Values estimated by a neural network for known or invented materials (not first-principles results).

Task: estimate the ML-DD-RSH-CAM result for V_O in LuAG (Al5Lu3O12) (remark: further charges may be stable).
Answer: (1+/0) charge transition level above the VBM 5.14 eV

Task: estimate the ML-HSE06 result for Cu3Al3Te3S2O9 in P-1.
Answer: predicted band gap 1.11 eV

Task: estimate the ML-r²SCAN result for SrTiB2O6 in R-3 (T/K = 300).
Answer: monoisotopic lattice thermal conductivity 5.4 W/mK

Q: What does ML-r²SCAN+rVV10 give for C5H7N3OS in P-1?
A: The hole effective mass m_p* is 6.2 mₑ.

Q: What does ML-r²SCAN give for In and Co on each other's sites in Co20In3B6 in Fm-3m (charge: 0)?
A: The ΔE for site exchange of a nearby atom pair is 1.17 eV.

Task: estimate the ML-r²SCAN result for Y6Sb4PtRh(11-20) in R3m.
Answer: electron work function 3.62 eV

Q: What does ML-r²SCAN+rVV10 with HSE06 band edges give for the interface between Ni (111) and BaF2 (110)?
A: The n-type Schottky barrier height is 3.72 eV.

Q: What does ML-r²SCAN+rVV10 give for amorphous As21Se45Y34 (remark: a learned potential made the glass)?
A: The energy of formation from the elements is -1.40 eV atom⁻¹.

Q: What does ML-r²SCAN+rVV10 give for PaTlCl6 in R-3?
A: The hole effective mass m_p* is 2.07 mₑ.

Task: estimate the ML-r²SCAN0 result for Mg2SiO4 in Pnma.
Answer: ε_∞ 2.60

Task: estimate the ML-r²SCAN result for GaIn2Ba8 in C2/m.
Answer: electrical resistivity at 300 K 186 μΩ cm

Q: What does ML-r²SCAN give for RhSc4Sb in C2/c?
A: The unscreened plasma frequency is 1.70 eV.